{"formula": "W9Ni3N2", "sg": "P-3m1", "xc": "ML-r2SCAN+rVV10", "interband ε_2 at 2 eV": 27.3}
{"formula": "Al1 Co1 Mo1 Ti1", "sg": "F-43m", "xc": "ML-r²SCAN", "interband ε_2 at 2 eV": 25.0}
{"formula": "As1 In1 Se4", "sg": "P2/m", "xc": "ML-r2SCAN+rVV10", "interband ε_2 at 2 eV": 5.16}
{"formula": "Se11 Ti4 V1", "sg": "P6/mmm", "xc": "ML-r2SCAN+rVV10", "interband ε_2 at 2 eV": 10.3}
{"formula": "Bi4 Pt4 Tm3", "sg": "C2/m", "xc": "ML-r²SCAN", "interband ε_2 at 2 eV": 20.2}
{"formula": "Au1 Ga1 U1", "sg": "P-62m", "xc": "ML-r²SCAN", "interband ε_2 at 2 eV": 25.7}
{"formula": "Al3 Ga1 Nb12", "sg": "Pmmm", "xc": "ML-r²SCAN", "interband ε_2 at 2 eV": 26.0}
{"formula": "C1 Fe1 P6", "sg": "C2/m", "xc": "ML-r²SCAN", "interband ε_2 at 2 eV": 9.8}
{"formula": "P1 Sn1 W2", "sg": "P4mm", "xc": "ML-r²SCAN", "interband ε_2 at 2 eV": 22.9}
{"formula": "Cr2 Ta1 W5", "sg": "I4/mmm", "xc": "ML-r²SCAN", "interband ε_2 at 2 eV": 26.9}
{"formula": "Co1 Pd1 Se4", "sg": "P2/m", "xc": "ML-r²SCAN", "interband ε_2 at 2 eV": 23.2}
{"formula": "Ca2 Sn5", "sg": "Ibam", "xc": "ML-r²SCAN", "interband ε_2 at 2 eV": 19.4}
{"formula": "Au3 Mg1", "sg": "Pm-3m", "xc": "ML-r²SCAN", "interband ε_2 at 2 eV": 4.39}
{"formula": "Ir3 Th1 Zr2", "sg": "P-3m1", "xc": "ML-r²SCAN", "interband ε_2 at 2 eV": 17.9}
{"formula": "MgNi6SiAs3", "sg": "P-6m2", "xc": "ML-r²SCAN", "interband ε_2 at 2 eV": 16.0}
{"formula": "Ag1 Ba2 Pt4 Si3", "sg": "P-4m2", "xc": "ML-r²SCAN", "interband ε_2 at 2 eV": 12.1}
{"formula": "Y2AsS", "sg": "R-3", "xc": "ML-r2SCAN+rVV10", "interband ε_2 at 2 eV": 1.03}
{"formula": "Ag1 La2 Si1", "sg": "P21/m", "xc": "ML-r²SCAN", "interband ε_2 at 2 eV": 17.2}
{"formula": "Tm2Mg2Zn3", "sg": "C2/m", "xc": "ML-r²SCAN", "interband ε_2 at 2 eV": 17.3}
{"formula": "CaLa2YRh", "sg": "P4/mmm", "xc": "ML-r²SCAN", "interband ε_2 at 2 eV": 14.5}
{"formula": "GeBi3Ir12", "sg": "Fm-3m", "xc": "ML-r²SCAN", "interband ε_2 at 2 eV": 38.3}
{"formula": "Rh1 Si3 Y2", "sg": "P63/mmc", "xc": "ML-r²SCAN", "interband ε_2 at 2 eV": 20.2}
{"formula": "WCrB", "sg": "Pnma", "xc": "ML-r²SCAN", "interband ε_2 at 2 eV": 23.4}
{"formula": "Ga1 Ti1 Zn2", "sg": "Fm-3m", "xc": "ML-r²SCAN", "interband ε_2 at 2 eV": 17.3}